Estimates, from a fitted model

Columns: ML-estimated band gap [electron volts]; ML-estimated atomic volume Ω [Å³]; ML-estimated fusion temperature [kelvins]
Y<sub>2</sub>Na<sub>0.24</sub>K<sub>0.06</sub>O<sub>2.92</sub> = 6.02, 14.3, 2307
Cs8SnHg3Se9 = 2.24, 38, 923
Pb<sub>0.85</sub>Li<sub>0.15</sub>Se = 0.61, 28, 1123
Sr<sub>2</sub>SnSe<sub>4</sub> = 1.85, 30, 1337
Li2Zr0.3Ce0.7TeO6 = 3.08, 11.4, 1395
RbMnB<sub>3</sub>Te<sub>7</sub> = 1.25, 29, 857
Cu<sub>0.96</sub>Ag<sub>0.04</sub>CSNI<sub>0.04</sub> = 3.79, 17.4, 730
Sn<sub>0.3</sub>Ge<sub>0.7</sub>Se = 1.00, 24, 820
BaKAlS3 = 4.16, 28, 1346
P2<sub>1</sub>2<sub>1</sub>2<sub>1</sub> CsPSiS<sub>4</sub> = 3.24, 27, 834
Sn<sub>0.65</sub>Ge<sub>0.35</sub>Se = 0.93, 25, 907
KH<sub>3</sub>(TeO<sub>3</sub>)<sub>2</sub> = 4.14, 13.8, 696
In<sub>2</sub>Te<sub>2</sub>Se = 1.12, 34, 1015
B<sub>4</sub>H<sub>2</sub>O<sub>7</sub> = 7.27, 9.3, 600
Y<sub>1.54</sub>In<sub>0.46</sub>O<sub>3</sub> = 4.69, 14.3, 2500
Hg<sub>0.02</sub>Cd<sub>0.98</sub>Cl<sub>2</sub> = 5.89, 25, 849
AlVO4 = 3.34, 11.5, 1476
Ba<sub>1.8</sub>MnAg<sub>1.854</sub>Pt<sub>0.2</sub>Se<sub>2</sub>S<sub>2</sub> = 1.43, 24, 1368
FeNb<sub>2</sub>BiO<sub>8</sub> = 2.07, 12.4, 1487
Na<sub>3</sub>CdSbO<sub>4</sub> = 3.25, 15.6, 1068
BTe0.06S4P0.94 = 3.01, 22, 760
Ho<sub>2</sub>Mg<sub>3</sub>As<sub>4</sub> = 1.20, 23, 1824
Nb<sub>2</sub>Bi<sub>4</sub>S<sub>11</sub> = 1.09, 23, 1183
La<sub>3</sub>InCuSe<sub>7</sub> = 1.82, 26, 1476
S<sub>3</sub>O = 2.69, 22, 377
HgICl = 3.11, 34, 518
In2HgS2O2 = 1.82, 18.1, 1288
Cs<sub>2</sub>KAs<sub>3</sub>Se<sub>6</sub> = 1.83, 33, 736
Sr<sub>2</sub>ScAsO<sub>6</sub> = 4.04, 12.2, 2090
EuTlAsS<sub>4</sub> = 1.58, 26, 907
NaNdGa<sub>3.97</sub>Al<sub>0.03</sub>Se<sub>8</sub> = 2.47, 25, 1182
GdAsH<sub>2</sub>O<sub>5</sub> = 5.44, 10.9, 1135